Surrogate-model predictions for materials that may not exist.

## rhombohedral AlF3(01-12)/orthorhombic SrBi2Ta2O9(100) heterojunction
ML-r2SCAN+rVV10 with HSE06 band edges results
valence offset (film less substrate): -2.84 eV

## I41/amd ScPO4(100) on I-42m Cu2HgGeS4(110)
ML-r2SCAN+rVV10 with HSE06 band edges results
valence offset (film less substrate): -3.21 eV

## β-AlIn0.25Ga0.75O3/β-Al1.5Ga0.5O3 heterostructure, strained to β-Ga2O3 (010)
an ML model of a dielectric-dependent hybrid + SOC results
remark: this method failed a lab check
electron barrier from the first layer into the second: 0.85 eV

## cubic Zn2Co3IrS8 [P-43m, no. 215], (100) slab
ML-r2SCAN results
surface energy: 1.01 J/m²

## NbIr3/GaN(0001)
ML-r2SCAN with HSE06 band edges results
remark: this method failed a lab check
electron barrier: 1.65 eV

## tetragonal SrLa5Cr8Th2O24 [P-4m2, no. 115], (211) slab
ML-r2SCAN results
surface energy: 1.56 J/m²

## MgGa2/GaP(110)
ML-r2SCAN with HSE06 band edges results
remark: this method failed a lab check
electron barrier: 1.27 eV

## cubic NaCl(100)/rhombohedral NaScO2(0001) heterojunction
ML-r2SCAN+rVV10 with HSE06 band edges results
valence offset (film less substrate): -2.61 eV